The ML-estimated ΔH_f of PdO0.71Sb0.29 (#194) is of order -0.64 eV/atom.